a-Sc2Si2O7 on top of 4H-SiC was studied in ML-r2SCAN with hybrid band edges (remark: a learned potential made the glass; this method failed a lab check), where its electron injection barrier equals 1.75 eV.